a-Hf$_{0.71}$Sr$_{0.15}$Zr$_{0.07}$Ba$_{0.07}$O$_{x}$
functional: ML-r²SCAN+rVV10
remark: a learned potential made the glass
formation energy: -3.67 eV atom⁻¹